crystal & method & remark & predicted optical band gap E_g from the Tauc plot [eV] \\
\hline
glassy Ga–Si–Al–O (18 at.% Ga, 16.2 at.% Si, 2.6 at.% Al and 63.2 at.% O) & ML-r2SCAN with HSE06's shift & a learned potential made the glass; this method failed a lab check & 4.5 \\
glassy GeSeS (atomic ratio Ge:Se:S = 26:55:19) & ML-r2SCAN with HSE06's shift & a learned potential made the glass; this method failed a lab check & 1.9 \\
amorphous Ti38Zr30Al17Lu15 oxide & ML-r2SCAN with HSE06's shift & a learned potential made the glass; this method failed a lab check & 4.3 \\
amorphous La75P15Ti10 oxide & ML-r2SCAN with HSE06's shift & a learned potential made the glass; this method failed a lab check & 4.8 \\